Estimated by a model fitted to DFT

When the Rh2P (100) [Fm-3m]/TiC (100) [Fm-3m] interface is calculated with ML-predicted r2SCAN+rVV10, the ideal work of separation is 3.64 J/m^2.
We ran ML-predicted r2SCAN+rVV10 on the Yb3Si5 (10-11) [P-62m]/ScB2 (0001) [P6/mmm] interface and found that its ideal work of separation is 3.16 J/m^2.
We ran ML-predicted r2SCAN+rVV10 on Fm-3m CdO(100) on Cmc21 Ge2ON2(110) and found that its ideal work of separation is 1.63 J/m^2.
When the RbDyO2 (0001) [R-3m]/SrZnO2 (001) [Pnma] interface is calculated with ML-predicted r2SCAN+rVV10, the ideal work of separation is 0.46 J/m^2.